Approximate values from a learned model for real and hypothetical materials (not first-principles results)

According to ML-r2SCAN, Ba2Ag3TlSn4 in P-4m2 has a R(550 nm) of 49.7 %.
According to ML-r2SCAN, Tb2Ga2Sn in P4/mbm has a R(550 nm) of 54.8 %.
At the ML-r2SCAN level, CaSi4Sb3 in C2/c shows a R(550 nm) of 43.2 %.
According to ML-r²SCAN+rVV10, ZrSbSe in P4/nmm has a R(550 nm) of 45.0 %.
According to ML-r2SCAN, La2Pt3InGe4 in P-4m2 has a R(550 nm) of 48.9 %.
According to ML-r2SCAN, Ti3Rh4In7 in C2/m has a R(550 nm) of 53.8 %.
According to ML-r2SCAN, V3Al2 in P4/mbm has a R(550 nm) of 52.1 %.
According to ML-r2SCAN, Fe4Co2Cu2B3Pt in Pmma has a R(550 nm) of 54.9 %.